These calculated values have been blurred a little, so none is exact.

Estimated VBO (GaPO$_4$ relative to BeO) for a trigonal GaPO$_4$(0001)/hexagonal BeO(11-20) heterostructure (approximate r2SCAN+rVV10 with HSE06 band edges): about -0.09 eV.
Density functional theory with approximate r2SCAN+rVV10 with HSE06 band edges puts the VBO (InSe relative to Ba$_2$PbO$_4$) for an InSe(0001) (P6$_3$/mmc)/tetragonal Ba$_2$PbO$_4$(112) heterostructure at 0.46 eV.
For reference, the approximate r2SCAN+rVV10 with HSE06 band edges VBO (C relative to MgO) for Fd-3m C(111) on Fm-3m MgO(100) is about 2.00 eV.
Next is a cubic Si(100)/rhombohedral Ba$_2$NF(10-14) heterostructure, where approximate r2SCAN+rVV10 with HSE06 band edges puts the VBO (Si relative to Ba$_2$NF) at about 0.50 eV.
For Fm-3m YN(100) on Pm-3m PbTiO3(100), we find the approximate r2SCAN+rVV10 with HSE06 band edges VBO (YN relative to PbTiO$_3$) to be 1.12 eV.
This section concerns P42/mnm TiO2(100) on P3121 GeO2(10-11), whose VBO (TiO$_2$ relative to GeO$_2$) in approximate r2SCAN+rVV10 with HSE06 band edges is 1.4 eV.
For I4/mmm Ca4As2O(001) on P-31m CaSb2O6(10-12), the approximate r2SCAN+rVV10 with HSE06 band edges VBO (Ca$_4$As$_2$O relative to CaSb$_2$O$_6$) is 4.39 eV.
Q: What is the approximate r2SCAN+rVV10 with HSE06 band edges VBO (Zn$_3$P$_2$ relative to LaBO$_3$) for a tetragonal Zn$_3$P$_2$(001)/λ-LaBO$_3$(100) heterostructure? A: 3.40 eV.
The approximate r2SCAN+rVV10 with HSE06 band edges number for the VBO (Zn$_2$PN$_3$ relative to Ba$_2$ZrO$_4$) of a wurtzite-derived Zn$_2$PN$_3$(100)/tetragonal Ba$_2$ZrO$_4$(110) heterostructure is about 1.1 eV.
Q: What is the approximate r2SCAN+rVV10 with HSE06 band edges VBO (V$_2$O$_5$ relative to SrSiO$_3$) for a monoclinic V$_2$O$_5$(001)/monoclinic SrSiO$_3$(10-1) heterostructure? A: about -1.3 eV.
For reference, the approximate r2SCAN+rVV10 with HSE06 band edges VBO (CuGaSe$_2$ relative to Ag$_3$PS$_4$) for a tetragonal CuGaSe$_2$(101)/orthorhombic Ag$_3$PS$_4$(010) heterostructure is about -0.05 eV.
The approximate r2SCAN+rVV10 with HSE06 band edges result for the VBO (CaSb$_2$O$_6$ relative to SiC) of a trigonal CaSb$_2$O$_6$(10-12)/4H SiC(11-20) heterostructure is about -4.18 eV.
For the VBO (Rb$_3$AuO relative to ZnAs) for Pm-3m Rb3AuO(110) on Pbca ZnAs(010), the approximate r2SCAN+rVV10 with HSE06 band edges value is about 0.14 eV.
Checked the approximate r2SCAN+rVV10 with HSE06 band edges VBO (SiO$_2$ relative to Nb$_2$O$_5$) for a SiO$_2$(101) (P4$_1$2$_1$2)/monoclinic Nb$_2$O$_5$(100) heterostructure and got -0.29 eV.
The approximate r2SCAN+rVV10 with HSE06 band edges value of the VBO (MoO$_3$ relative to Lu$_2$WO$_6$) for an orthorhombic MoO$_3$(100)/monoclinic Lu$_2$WO$_6$(100) heterostructure is -1.67 eV.
